Learned estimates of DFT results for known or invented materials.

Crystal & Symmetry & Case & Functional & Remark & Result \\
\hline
tetragonal YAl7In6Sb2Au & P4/nmm & - & ML-r2SCAN meta-GGA & - & bulk modulus 62 GPa \\
amorphous Si0.77Lu0.23O1.885 & - & - & ML-r2SCAN meta-GGA & a learned potential made the glass & static dielectric constant 5.83 \\
orthorhombic YPtGa4 & Cmcm & (112) surface & ML-RPBE & - & adsorption energy of H by RPBE -0.15 eV \\
Rh & - & dilute limit of Sc doping & ML-r2SCAN meta-GGA & - & heat of solution from its element -2.36 eV \\